ML estimates for known or invented materials

permanganate of potash (210) [Pnma] (from the bulk band edges) was studied in ML-r2SCAN+U, where its ionization potential equals 8.19 eV. CaV$_4$Sn$_3$O$_{16}$ (310) [P$\bar{4}$3m] (from the bulk band edges) was studied in ML-r²SCAN, where its ionization potential equals 5.71 eV.